Machine-learning estimates for real and hypothetical materials.

[ML-r²SCAN+rVV10] glassy In14Te5S81 (remark: a learned potential made the glass): Young modulus = 18 GPa
[ML-r2SCAN meta-GGA] a-Ni65Sc5Al3P27 (remark: a learned potential made the glass): formation energy per atom = -0.5 eV atom⁻¹
[ML-r²SCAN+rVV10] Ir(001) on NaTaO3(001) (orthorhombic perovskite structure) (remark: this method failed a lab check): work of separation W_sep = 1.5 J/m^2
[ML-r²SCAN+rVV10 with HSE06 band edges] Fm-3m Pd(111)/C2/m As2Te3(100) interface (remark: this method failed a lab check): electron Schottky barrier = 0.3 eV